Surrogate-model predictions

ML-estimated HSE06 predicts that a complex of a N-on-Si substitution and an O-on-C substitution in 4H-SiC (remark: shallow levels aren't counted) has a trap depth Ec − Et (+1/+2) of 2.66 eV. ML-predicted HSE06 predicts that a complex of a Sn-on-Al substitution and a Sr-on-Al substitution in α-Al₂O₃ has a binding energy Eb (Fermi energy at the conduction band edge, energy released on pairing) of -0.09 eV. surrogate HSE06 gives B on Hf's site next to Y on Hf's site in monoclinic HfO2 [P21/c] a binding energy Eb (Fermi energy at the conduction band edge, energy released on pairing) of -0.29 eV.